ML-r2SCANh predicts that SnTi7S16 (P1) has a volume of 20.5 Å³ per atom. ML-r²SCAN gives orthorhombic ordered RbGa1.5Al2.5 (No. 72) an interband ε2 (1.5 eV) of 23.4. ML-r²SCAN gives hexagonal Cl2F12Pb7 (No. 174) a predicted least direct gap with spin-orbit coupling of 4.33 eV. ML-r2SCAN+rVV10 gives rhombohedral lithium cobalt telluride LiCoTe2 (No. 166) an interband ε2 (5 eV) of 7.61. ML-r2SCAN+rVV10 predicts that K(110) on WSi2(101) (molybdenum disilicide structure) (remark: this method failed a lab check) has a contact angle of 0 degrees. ML-r2SCAN+rVV10 predicts that monoclinic C6H12Cl6N2OPb (No. 4) has a distance to the next conduction band of 0.04 eV. ML-r2SCAN+rVV10 predicts that amorphous Ti39La33Ge28 oxide (remark: a learned potential made the glass) has a mean coordination of the cations of 5.83. ML-r2SCAN+rVV10 gives In(101) on RuO2(101) (rutile structure) (remark: this method failed a lab check) a contact angle of 0 degrees.